ML estimates for materials that may not exist (not calculations).

With ML-r²SCAN, we obtain for Sc4SiPSe2 in Immm a R(633 nm) of 38.7 %.
Calculations on ScBiO4 in P21/c with ML-r²SCAN yield an estimated lowest direct bandgap of 1.28 eV.
Calculations on Mn4B2S6O25 in P-3, No. 147 with ML-r2SCAN+U shifted to the HSE06 gap yield a direct absorption onset at α = 1 μm⁻¹ of 6.59 eV.
Calculations on Rb2Co2PdS4 in P-1, No. 2 with ML-r²SCAN yield a max. phononic bandgap width of 29 cm-1.
Calculations on KNdTe2 in R-3m (at 300 K) with ML-r2SCAN+rVV10 yield a thermal-conductivity-weighted median phonon group velocity of 1.56 km s⁻¹.
Calculations on V6ZnSn in R-3m, No. 166 with ML-r²SCAN yield a cohesion energy of 4.15 eV/atom.
Calculations on Tl2TeI4Cl2 in C2/m, No. 12 with ML-r2SCAN+rVV10 yield an estimated smallest direct gap including spin–orbit coupling (SOC) of 1.72 eV.
With ML-r2SCAN with spin–orbit coupling, we obtain for ordered Cs2Te0.8Se0.2 in I4/m, No. 87 an electronic band gap at the r2SCAN+SOC level of 2.15 eV.
Calculations on W2ReC3 in P-6m2, No. 187 with ML-r²SCAN yield a R(450 nm) of 45.9 %.
With ML-r²SCAN, we obtain for Sc3Co2In4 in P-6, No. 174 a spin polarization of the density of states at the Fermi level of -3 %.
Calculations on SbO2(OH)·H2O in Pc, No. 7 (at T = 300 K) with ML-r²SCAN yield a Wigner coherence term as a percentage of total κL of 3.5.
With ML-r²SCAN, we obtain for MgZnIn2AgSn in F-43m a colour parameter L* of 90.6.